Estimates for ideal, clean interfaces

Fm-3m NdTe(100) on top of P6_3/mmc V2AlC(0001) by estimated r2SCAN+rVV10 -> work of interfacial separation 2.32 J/m^2
R-3c Zr3O(10-11) on top of F-43m GaAs(100) by estimated r2SCAN+rVV10 (remark: this method failed a lab check: work of separation) -> work of interfacial separation 3.31 J/m^2
Fd-3m Ti2C(111) on top of P6_3/mmc Ti2GaC(0001) by estimated r2SCAN+rVV10 -> work of interfacial separation 5.34 J/m^2
P3_121 IrGe4(0001) on top of P4/mmm FePt(101) by estimated r2SCAN+rVV10 -> work of interfacial separation 2.77 J/m^2
I4/m Nb5Te4(110) on top of I4/mmm Ba2PbO4(110) by estimated r2SCAN+rVV10 (remark: this method failed a lab check: work of separation) -> work of interfacial separation 1.92 J/m^2
Fm-3m Pt(111) on top of R-3m NaN3(11-20) by estimated r2SCAN+rVV10 (remark: this method failed a lab check: work of separation) -> work of interfacial separation 0.76 J/m^2
P4/mbm YB4(001) on top of P2_1 HfZrO4(001) [ferroelectric hafnia (100)] by estimated r2SCAN+rVV10 (remark: this method failed a lab check: work of separation) -> work of interfacial separation 2.32 J/m^2
Fdd2 Au2O3(100) on top of R-3m KLaO2(0001) by estimated r2SCAN+rVV10 -> work of interfacial separation 1.46 J/m^2